{"formula": "MoW2Cl6", "sg": "Cmce, #64", "case": "H interstitial", "xc": "an ML model of the study of a defect (r²SCAN+rVV10, against HSE06's band edges)", "remark": "further charges may be stable", "defect formation energy E_f (EF at midgap, most favorable chemical potentials) [eV]": 2.02}
{"formula": "Sr3Ba3Sb2N2", "sg": "P63/mmc, #194", "case": "N-site C, optimal growth conditions for forming the defect", "xc": "ML-r²SCAN+rVV10 with HSE06 band edges", "remark": "further charges may be stable", "energy of defect formation with the Fermi level at the gap centre [eV]": 2.11}
{"formula": "Ga7InAs8", "sg": "F-43m, #216", "case": "S interstitial", "xc": "an ML model of the study of a defect (r²SCAN, against HSE06's band edges)", "remark": "further charges may be stable", "defect formation energy E_f (EF at midgap, most favorable chemical potentials) [eV]": 2.49}
{"formula": "Ga4Sb3As", "sg": "P-43m, #215", "case": "Zn interstitial", "xc": "an ML model of the study of a defect (r²SCAN+rVV10, against HSE06's band edges)", "remark": "further charges may be stable", "defect formation energy E_f (EF at midgap, most favorable chemical potentials) [eV]": 1.65}
{"formula": "ErAgSe2", "sg": "P212121", "case": "Sc on Er's site, in the growth that favours it most", "xc": "ML-r²SCAN with HSE06 band edges", "remark": "further charges may be stable", "energy of defect formation with the Fermi level at the gap centre [eV]": 0.10}
{"formula": "SnZnNP", "sg": "Pmmn, #59", "case": "Sn-site Cr, optimal growth conditions for forming the defect", "xc": "ML-r²SCAN+rVV10 with HSE06 band edges", "remark": "further charges may be stable", "energy of defect formation with the Fermi level at the gap centre [eV]": 1.55}
{"formula": "CdAl4As4S", "sg": "R3m", "case": "F on S's site, in the growth that favours it most", "xc": "ML-r²SCAN with HSE06 band edges", "remark": "further charges may be stable", "energy of defect formation with the Fermi level at the gap centre [eV]": 1.33}
{"formula": "PtB2S4O16", "sg": "P-1, #2", "case": "S vacancy, optimal growth conditions for forming the defect", "xc": "ML-r²SCAN+rVV10 with HSE06 band edges", "remark": "further charges may be stable", "energy of defect formation with the Fermi level at the gap centre [eV]": 3.80}
{"formula": "MgSr2Ge2O7 melilite", "case": "Ge-site B, optimal growth conditions for forming the defect", "xc": "ML-r²SCAN with HSE06 band edges", "remark": "further charges may be stable", "energy of defect formation with the Fermi level at the gap centre [eV]": 1.14}
{"formula": "In7ScO12", "sg": "C2/c, #15", "case": "native In interstitial, optimal growth conditions for forming the defect", "xc": "ML-r²SCAN with HSE06 band edges", "remark": "further charges may be stable", "energy of defect formation with the Fermi level at the gap centre [eV]": 0.42}
{"formula": "sodium peroxide", "sg": "Pbcm, #57", "case": "native Na interstitial, optimal growth conditions for forming the defect", "xc": "ML-r²SCAN+rVV10 with HSE06 band edges", "remark": "further charges may be stable", "energy of defect formation with the Fermi level at the gap centre [eV]": 2.02}
{"formula": "ZnCd4Te5", "sg": "R3m, #160", "case": "Cd-site In, optimal growth conditions for forming the defect", "xc": "ML-r²SCAN+rVV10 with HSE06 band edges", "remark": "further charges may be stable", "energy of defect formation with the Fermi level at the gap centre [eV]": -0.01}
{"formula": "In4S5", "sg": "C2/m", "case": "N on In's site, in the growth that favours it most", "xc": "ML-r²SCAN with HSE06 band edges", "remark": "further charges may be stable", "energy of defect formation with the Fermi level at the gap centre [eV]": 2.80}
{"formula": "AlInCu2Te4", "sg": "I-4, #82", "case": "H interstitial", "xc": "an ML model of the study of a defect (r²SCAN, against HSE06's band edges)", "remark": "further charges may be stable", "defect formation energy E_f (EF at midgap, most favorable chemical potentials) [eV]": 1.75}
{"formula": "MgCuNaTe2", "sg": "P2/m, #10", "case": "Zn interstitial", "xc": "an ML model of the study of a defect (r²SCAN+rVV10, against HSE06's band edges)", "remark": "further charges may be stable", "defect formation energy E_f (EF at midgap, most favorable chemical potentials) [eV]": 2.55}
{"formula": "Li3Sb3W2N4O23", "sg": "P3", "case": "C on Sb's site", "xc": "an ML model of the study of a defect (r²SCAN, against HSE06's band edges)", "remark": "further charges may be stable", "defect formation energy E_f (EF at midgap, most favorable chemical potentials) [eV]": 2.63}
{"formula": "CdZnTe2", "sg": "P3m1", "case": "Mg on Zn's site, in the growth that favours it most", "xc": "ML-r²SCAN+rVV10 with HSE06 band edges", "remark": "further charges may be stable", "energy of defect formation with the Fermi level at the gap centre [eV]": -0.04}
{"formula": "Sn2Zn2AsP3", "sg": "C2, #5", "case": "Zn-site Ir", "xc": "an ML model of the study of a defect (r²SCAN+rVV10, against HSE06's band edges)", "remark": "further charges may be stable", "defect formation energy E_f (EF at midgap, most favorable chemical potentials) [eV]": 2.84}
{"formula": "ZnCdGe2P4", "sg": "I-4, #82", "case": "Ge-site Nd", "xc": "an ML model of the study of a defect (r²SCAN, against HSE06's band edges)", "remark": "further charges may be stable", "defect formation energy E_f (EF at midgap, most favorable chemical potentials) [eV]": 2.55}
{"formula": "ZnBeGe2As4", "sg": "I-4, #82", "case": "As-site C, optimal growth conditions for forming the defect", "xc": "ML-r²SCAN with HSE06 band edges", "remark": "further charges may be stable", "energy of defect formation with the Fermi level at the gap centre [eV]": 1.98}
{"formula": "K3LuAs2O8", "sg": "P-3m1, #164", "case": "K vacancy", "xc": "an ML model of the study of a defect (r²SCAN, against HSE06's band edges)", "remark": "further charges may be stable", "defect formation energy E_f (EF at midgap, most favorable chemical potentials) [eV]": -0.10}
{"formula": "AgGdS2", "sg": "P41212, #92", "case": "H interstitial, optimal growth conditions for forming the defect", "xc": "ML-r²SCAN+rVV10 with HSE06 band edges", "remark": "further charges may be stable", "energy of defect formation with the Fermi level at the gap centre [eV]": 1.68}
{"formula": "SrSnAs2O8", "sg": "P-1, #2", "case": "native Sn interstitial, optimal growth conditions for forming the defect", "xc": "ML-r²SCAN with HSE06 band edges", "remark": "further charges may be stable", "energy of defect formation with the Fermi level at the gap centre [eV]": 1.99}
{"formula": "AlInAg2Te4", "sg": "I-4, #82", "case": "Al on the In site, optimal growth conditions for forming the defect", "xc": "ML-r²SCAN+rVV10 with HSE06 band edges", "remark": "further charges may be stable", "energy of defect formation with the Fermi level at the gap centre [eV]": 0.01}